Estimated by a model fitted to DFT

β-Si3N4 [P63/m], Sn in place of one Si atom beside a C_Si substitution; surrogate HSE06; complex binding energy, C_Si(0) + Sn_Si(0) → C_Si–Sn_Si(0): 0.45 eV
diamond-cubic Ge, Cr on Ge's site next to Pd on Ge's site; ML-predicted HSE06; binding energy (positive if they attract) (Cr_Ge(0) + Pd_Ge(-1) → Cr_Ge–Pd_Ge(-1)): 0.48 eV
c-Si, Li_i interstitial beside O on the Si site; ML-estimated HSE06; binding energy when E_F lies at the valence band's top: 0.07 eV
2H-MoS2, single N atom replacing S and Ca occupying one Mo site on neighbouring sites; surrogate HSE06; binding energy (positive if they attract) (Ca_Mo(0) + N_S(0) → Ca_Mo–N_S(0)): 0.9 eV
4H-SiC, complex of B replacing a C atom and substitutional Mg on the Si sublattice; ML-predicted HSE06; neutral complex dissociation energy: 1.4 eV
zinc-blende GaAs [F-43m], Sn-on-Ga substitution paired with one Sb atom in place of a host Ga atom at nearest-neighbour distance; surrogate HSE06; binding energy (positive if they attract) (Fermi level at the conduction band's bottom): -0.35 eV
wurtzite AlN, Fe on Al's site next to a vacancy of N; ML-estimated HSE06; energy gain upon Fe_Al(-1) + v_N(+1) → Fe_Al–v_N(0): 1.77 eV
theta-Al2O3 [C2/m], complex of the Se-on-O substitution and a single Sc atom replacing Al at nearest-neighbour separation; ML-HSE06; binding energy (positive if they attract) (Fermi level at mid-gap): 0.06 eV
rutile SnO2, F-on-O substitution immediately neighbouring a single Si atom replacing Sn; ML-estimated HSE06; binding energy of the pair in charge state +1: 0.43 eV
zinc-blende GaP, Mg on Ga's site next to interstitial K; surrogate HSE06; pair binding energy for a Fermi level at the valence band's top: 0.52 eV
cubic Sc2O3 [Ia-3], nearest-neighbour pair of the C-on-O substitution and one As atom in place of a host O atom; estimated HSE06; binding energy (positive if they attract) (As_O(-1) + C_O(-2) → As_O–C_O(-3)): -0.17 eV
polar orthorhombic HfO2, first-neighbour pair formed by a single Ba atom replacing Hf and one F atom in place of a host O atom; ML-predicted HSE06; neutral complex dissociation energy: 4.82 eV
bixbyite In2O3, rhenium substituting for indium beside bromine in place of one oxygen atom; ML-predicted HSE06; binding energy (positive if they attract) (Br_O(+1) + Re_In(+3) → Br_O–Re_In(+4)): -1.23 eV
α-quartz SiO2, complex of barium on the silicon site and phosphorus at a silicon site; surrogate HSE06; neutral complex dissociation energy: 5.85 eV
zinc-blende SiGe [F4̄3m], complex formed by Ge-site B and Si-site vanadium, alloy with ordered site occupancy; ML-predicted DFT-HSE06; complex binding energy (positive = bound) for B_Ge⁻ + vanadium_Si⁻ ⇌ (B_Ge–vanadium_Si)²⁻: -0.31 eV
alpha-quartz GeO2 [P3121], nearest-neighbor pair of an extra, interstitial copper atom and silicon at a germanium site; ML-predicted HSE06; binding energy with pair and constituents neutral: 0.21 eV
HfZrO4 [Pc], gallium substituting for zirconium paired with an extra, interstitial potassium atom, an ordered alloy; ML-HSE06; binding energy associated with Ga_Zr(0) + K_i(+1) → Ga_Zr–K_i(+1): 0.5 eV
zinc-blende InP [F-43m], P_In-Fe_i complex; ML-HSE06; charge-neutral pair binding energy: 0.88 eV
CuAu-I ordered InGaAs2, nearest-neighbor pair of an O_i interstitial and tin substituting for indium, an ordered alloy; ML-predicted HSE06; binding energy of the pair in charge state +1: 0.07 eV
β-Ga2O3, S-on-O substitution with the Nb_Ga substitutional defect as its nearest neighbour; ML-estimated HSE06; energy released by the reaction Nb_Ga(+2) + S_O(+2) → Nb_Ga–S_O(+4): -1.13 eV
monoclinic ZrO2 [P21/c], interstitial F atom immediately neighbouring the S-on-O substitution; ML-estimated HSE06; binding energy of the complex formed via S_O(+4) + F_i(-1) → S_O–F_i(+3): 2.21 eV
bulk hexagonal BN, N on the B sublattice as a nearest neighbour of As at a site normally held by N; ML-HSE06; binding energy with the Fermi level at the valence band's top: 1.85 eV
rock-salt MgO, nearest-neighbour configuration of substitutional Hf on the Mg site and a single Zr atom replacing Mg; ML-estimated HSE06; energy released by the reaction Hf_Mg(0) + Zr_Mg(0) → Hf_Mg–Zr_Mg(0): 0.82 eV
α-GaN, single O interstitial with an extra Be atom between lattice sites as its nearest neighbour; estimated HSE06; binding energy of the pair in charge state +2: 0.81 eV
zinc-blende ZnTe, nearest-neighbor pair of a vacancy on the Te site and a Sn_Zn substitution; ML-predicted HSE06; charge-conserving binding energy for Sn_Zn(0) + v_Te(0) → Sn_Zn–v_Te(0): 0.9 eV
tetragonal SrTiO3, Zn occupying one Ti site with Fe at a site normally held by Sr as its nearest neighbour; estimated HSE06; complex binding energy for total charge -1: 0.18 eV
wurtzite ZnO, first-neighbour pair formed by the N-on-O substitution and Al substituting for Zn; ML-HSE06; binding energy (positive if they attract) (between neutral defects): 1.99 eV
C-type Y2O3, complex of a single In atom replacing Y and O at an interstitial site at nearest-neighbour separation; estimated HSE06; binding energy when E_F lies at the conduction band's bottom: -0.75 eV
C [Fd-3m], single Ge atom replacing C with Sb on the C sublattice as its nearest neighbour; ML-estimated HSE06; binding energy (positive if they attract) (Ge_C(0) + Sb_C(+1) → Ge_C–Sb_C(+1)): -2.87 eV